S18Sc12ZnZr4 (C2/m) was studied in an ML model of the bands' velocities (r2SCAN, with PBEsol's spin-orbit correction), where its r2SCAN plasma frequency equals 3.3 eV. AsSSe (C2) was studied in ML-HSE06 hybrid DFT, where its ε_inf equals 6.8.